Estimates only: a machine-learned model predicted what each named method would give, and no value below is a calculation or measurement. Some random noise has been added.

The surrogate r2SCAN interface segregation energy for the Ta interstitial at an interface site in the Cr3Si/Si(110) stack (remark: an idealized interface) is about -3.03 eV.
The surrogate r2SCAN+rVV10 number for the work of separation of the Al(001)-on-Al2O3(0001) (corundum structure) interface carrying 8.2 atoms/nm² of S (remark: this method failed a lab check: a work of adhesion's change between two substrates) is 1.00 J/m2.
Note that the surrogate r2SCAN segregation energy (dopant energy at the best interface site minus that inside the semiconductor) for Ge substituting for Si in the interfacial region of TaB2/Si(001) (remark: an idealized interface) is 0.1 eV.
Surrogate r2SCAN puts the relaxed work of separation (cost per unit area of detaching the film, with the impurity on the more favourable face) for the In(101)/TiSi-ended Ti5Si3(10-11) (Mn5Si3 structure) interface with 9.0 Cl atoms per square nanometre (remark: not checked against measurements) at 0.3 J/m².
Surrogate HSE06 predicts the neutral-state binding energy for substitutional Nb on the Si site immediately neighbouring the Al-on-Si substitution in Si (Fd-3m) to be 0.8 eV.
The predicted dopant segregation energy (best interface site relative to the semiconductor interior, negative if the interface is preferred) for Ti at an interstitial site at the interface of NbGe2 on Si(001) (remark: an idealized interface), using surrogate r2SCAN, is -2.1 eV.
For one Fe atom in place of a host Zr atom paired with an interstitial C atom at nearest-neighbour distance in zircon, ZrSiO4, the pair dissociation energy (energy needed to split the neutral pair into isolated neutral defects) expected from surrogate HSE06 is 4.41 eV.
When an interface holding a sheet density of 1.1e15 N atoms per cm² between Ag(001) and WO2(111) (tugarinovite structure) (remark: this method has passed no lab check, and failed one on pairs that react) is treated with surrogate r2SCAN+rVV10, the film-substrate work of separation (including relaxation, with the impurity remaining on the surface where it is more stable) is 1.0 J/m².
The entry for one Zn atom in place of a host Si atom with an interstitial Ta atom as its nearest neighbour in SiGe, ordered as zinc blende (the real alloy is random) (remark: all defects neutral) records the surrogate HSE06 binding energy as 2.2 eV.
Note that the surrogate r2SCAN+rVV10 relaxed interfacial work of separation for Cr(110) bonded to rock salt-type NbN(001) with Al at 3.4 atoms per nm² in between (remark: this method has passed no lab check, and failed one on pairs that react) is 2.2 J/m2.
The table lists the surrogate HSE06 binding energy for an interstitial Sc atom directly beside the Co_i defect in monoclinic HfO2 (remark: all defects neutral) as -0.1 eV.
Method: surrogate r2SCAN; property: segregation energy per atom (most stable interface position minus a position inside the semiconductor); structure: the PtSn/Si(110) heterointerface hosting one Ru atom in an interstitial position (remark: an idealized interface); value: about -1.8 eV.
The segregation energy (final minus initial energy as the dopant leaves the semiconductor interior for the best interface site) that surrogate r2SCAN assigns to the W5Si3/Si(111) heterointerface hosting interstitial C (remark: an idealized interface) is about -1.7 eV.
Q: What is the surrogate HSE06 binding energy (drop in energy from two distant neutral defects to one neutral pair) for C occupying one Si site paired with one Fe atom in place of a host N atom at nearest-neighbour distance in orthorhombic Si2N2O? A: about 2.7 eV.
For the neutral-pair binding energy (positive when the pair is more stable than its separate neutral parts) of the Ta_i defect immediately neighbouring the Co interstitial in silicon, surrogate HSE06 yields about 1.5 eV.
The surrogate HSE06 result for the defect binding energy (pair and separate parts all uncharged, positive means bound) of Si substituting for Se with one C atom in place of a host Se atom as its nearest neighbour in monolayer WSe2 is 1.50 eV.
